Crystal	Symmetry	System	Functional	Remark	Result
a-Ta35As28Se37	-	-	ML-r2SCAN+rVV10	a learned potential made the glass	per-atom formation energy -0.54 eV atom⁻¹
Hg4 S6 Si1	Cc, no. 9	(010) face	an ML model of the study of adsorption in HSE06 (starting from r2SCAN+rVV10's structures)	-	E_ads of CO (HSE06) -0.13 eV
HfNi8InGa6	Pm-3m	-	ML-r2SCAN+rVV10	-	bulk modulus K 177 GPa
2L-WNI	-	-	ML-r2SCAN+rVV10	this method failed a lab check	separation energy per unit area 0.318 J/m2
amorphous Zr57Ti31La12 oxide	-	-	ML-r2SCAN+rVV10	a learned potential made the glass	mass density 5.18 g/cc
UZrN2	I41/amd	neutral N vacancy, N-rich	ML-r²SCAN	-	ΔE_f 4.18 eV
BaAu2NbS4	I222	(010) surface, from the bulk band edges	ML-HSE06	-	ionization potential (IP) 5.36 eV
Al2 Mn1 Ni3	P4/mmm, no. 123	-	ML-r²SCAN	-	ħω_p 5.51 eV